orthorhombic SnO<sub>2</sub> in Pnnm, neutral V<sub>O</sub>, O-rich
functional: ML-r2SCAN meta-GGA
change in net magnetisation: 0.00 Bohr magnetons